Neural-network predictions for real and hypothetical materials (not calculations)

Calculations on a neutral aluminum-site vacancy in Mo₄Al₂₃ (space group P6₃/mmc, #194) (Al-rich conditions) with ML-DFT (r2SCAN) yield a formation energy of 1.03 eV.
Calculations on a neutral oxygen-site vacancy in Mg₅Ta₃O₁₂ (space group R3c, #161) (O-rich conditions) with ML-DFT (r2SCAN) yield a formation energy of 6.03 eV.